Machine-learning estimates for real and hypothetical materials.

Calculations on C14H10Br2As2 [Pm] with ML-HSE06 yield an estimated band gap with spin-orbit coupling of 3.7 eV.
With ML-r2SCAN with HSE06 band edges, we obtain for Li on Hg's site in HgBeSe2 [I-42d] (in the growth that favours it most) (remark: further charges may be stable) a formation energy with Fermi level at valence band top (charge -1) of 0.9 eV.
Calculations on IrPdMg2 [Cmmm] with ML-r2SCAN yield a density of 10 g/cm³.
With ML-r2SCAN, we obtain for YSb2Ga2 [P4/nmm] an absorption of a small sphere in water (400 to 700 nm) of 11 μm²/μm³.
With ML-r2SCAN, we obtain for PtCs2O3 [Fddd] (at 300 K) a median free path (heat carriers) of 7 nm.
With ML-r2SCAN, we obtain for Ba3Ni8Cu [R-3m] a lowest plasma frequency of 1.7 eV.
With ML-r2SCAN, we obtain for FeCa2Ge3 [P6_3/mmc] a resistivity times mean free path along worst axis of 109 ×10⁻¹⁶ Ω m².
With ML-r2SCAN, we obtain for SnRh5P [P4/mmm] a permittivity at 633 nm (ε1) of 0.
Calculations on Be11Hf5Y2Na2 [R-3m] with ML-r2SCAN yield a density of 6.1 g/cm³.
Calculations on V2Ti6Sc3N10 [R3m] with ML-r2SCAN yield a resistivity times mean free path of 22 ×10⁻¹⁶ Ω m².
With ML-r2SCAN, we obtain for Nb3Sc2SbTe7 [Pbcm] a density of 6.6 g/cm³.
Calculations on melt-quenched amorphous W0.36Nb0.35La0.25Si0.04O2.41 with ML-r2SCAN+rVV10 (remark: a learned potential made the glass) yield a mean coordination of the cations of 5.8.
Calculations on C7H4N4O3Zn [P2_1/c] with ML-HSE06 yield an estimated least direct gap of 4.4 eV.
With ML-r2SCAN+rVV10, we obtain for CeNa14S38 [P2_12_12_1] an elastic constant (C66) of 11 GPa.
Calculations on C36H34Br2ZnO6 [P-1] with ML-r2SCAN+rVV10 yield an estimated gap slope with log volume of 0.8 eV.
Calculations on TlY2Ge [P2_1/m] with ML-r2SCAN yield an interband ε2 (0.75 eV) of 24.